Machine-learning estimates, not calculations

ML-estimated DFT-HSE06 gives a vacancy of Al next to interstitial Li in wurtzite AlN (space group P63mc) a binding energy (positive if they attract) (v_Al(-1) + Li_i(+1) → v_Al–Li_i(0)) of 2.45 eV.
ML-predicted DFT-HSE06 gives a pair made of a Hf vacancy defect and the O self-interstitial in monoclinic HfO2 (space group P21/c, no. 14) (remark: shallow levels aren't counted) a transition level above valence band (+1/0) of 1.06 eV.
ML-estimated DFT-HSE06 gives a pair made of W replacing Zr and an interstitial C atom in monoclinic ZrHfO4 (space group Pc, no. 7) (ordered alloy) (remark: shallow levels aren't counted) a transition level above valence band (-2/-3) of 4.99 eV.
ML-estimated DFT-HSE06 predicts that Be on B's site next to Mn on B's site in h-BN (space group P63/mmc) (remark: shallow levels aren't counted) has a transition level above valence band (+1/0) of 1.41 eV.
ML-DFT-HSE06 gives Na on Be's site next to a vacancy of O in wurtzite BeO (space group P63mc) (remark: shallow levels aren't counted) a transition level below conduction band (+1/0) of 4.61 eV.
surrogate DFT-HSE06 predicts that Mg on Si's site next to P on Si's site in Si2N2O (space group Cmc21) (remark: shallow levels aren't counted) has a transition level above valence band (+1/0) of 0.68 eV.
ML-estimated DFT-HSE06 gives a pair made of Ge replacing Si and an interstitial Cr atom in β-Si3N4 (remark: shallow levels aren't counted) a transition level below conduction band (+3/+2) of 5.65 eV.
ML-estimated DFT-HSE06 predicts that a vacancy of Si next to interstitial Fe in diamond cubic Si (space group Fd-3m) has a binding energy (positive if they attract) (v_Si(-1) + Fe_i(+1) → v_Si–Fe_i(0)) of 2.1 eV.
ML-DFT-HSE06 predicts that a pair made of C replacing Mg and an interstitial C atom in periclase (MgO) has a binding energy (positive if they attract) (Fermi level at the conduction band's bottom) of 3.17 eV.
surrogate DFT-HSE06 gives interstitial C next to interstitial Ni in C (space group Fd-3m) a binding energy (positive if they attract) (C_i(0) + Ni_i(+1) → C_i–Ni_i(+1)) of 2.56 eV.
ML-DFT-HSE06 gives Cl migration by the vacancy mechanism in TiO2 (space group I41/amd) (anatase, on O's site, paired with a vacancy of O, charge +1) a migration barrier of 2.85 eV.
ML-estimated DFT-HSE06 gives a pair made of F replacing C and an interstitial Cu atom in 4H-SiC (remark: shallow levels aren't counted) a transition level above valence band (+1/0) of 2.08 eV.
ML-predicted DFT-HSE06 gives a pair made of Cl replacing S and Hf replacing Zn in zincblende ZnS a binding energy (positive if they attract) (Cl_S(+1) + Hf_Zn(0) → Cl_S–Hf_Zn(+1)) of 0.41 eV.
ML-predicted DFT-HSE06 predicts that a pair made of Ga replacing O and Te replacing O in hexagonal GeO2 (remark: shallow levels aren't counted) has a transition level above valence band (+5/+4) of 0.42 eV.
ML-estimated DFT-HSE06 gives Ta_i migration in cubic ZnTe (space group F-43m, no. 216) (zinc-blende, q = +3) a migration barrier of 1.54 eV.
estimated DFT-HSE06 predicts that a pair made of Sr replacing Si and an interstitial Cu atom in alpha-quartz SiO2 (remark: shallow levels aren't counted) has a transition level above valence band (-1/-3) of 7.44 eV.
ML-DFT-HSE06 predicts that a pair made of C replacing Sc and N replacing O in cubic Sc2O3 (space group Ia-3, no. 206) has a binding energy (positive if they attract) (C_Sc(+1) + N_O(+3) → C_Sc–N_O(+4)) of 2.46 eV.
ML-predicted DFT-HSE06 gives a pair made of Te replacing As and an interstitial N atom in zincblende AlAs (space group F-43m, no. 216) (remark: shallow levels aren't counted) a transition level above valence band (+1/0) of 0.32 eV.
estimated DFT-HSE06 gives a pair made of Ba replacing Ga and S replacing N in hexagonal GaN a binding energy (positive if they attract) (Ba_Ga(+1) + S_N(+1) → Ba_Ga–S_N(+2)) of -0.06 eV.
ML-predicted DFT-HSE06 gives a pair made of Al at a substitutional site and In at a substitutional site in diamond-cubic Ge a binding energy (positive if they attract) (Al_Ge(-1) + In_Ge(-1) + 2 h⁺ → Al_Ge–In_Ge(0)) of -0.12 eV.
ML-DFT-r2SCAN gives As migration by the interstitial mechanism in SnO (space group P4/nmm) (tetragonal, charge +3) a migration barrier of 1.1 eV.
ML-DFT-HSE06 gives a pair made of Be replacing Ga and Na replacing Ga in beta-Ga2O3 (remark: shallow levels aren't counted) a transition level above valence band (+1/0) of 0.77 eV.
surrogate DFT-HSE06 predicts that F on O's site next to P on O's site in theta-Al2O3 (space group C2/m) has a binding energy (positive if they attract) (F_O(+1) + P_O(+3) → F_O–P_O(+4)) of -1.14 eV.
ML-DFT-HSE06 gives a pair made of As replacing Ga and Hf replacing Ga in cubic GaP a binding energy (positive if they attract) (Fermi level at mid-gap) of 0.22 eV.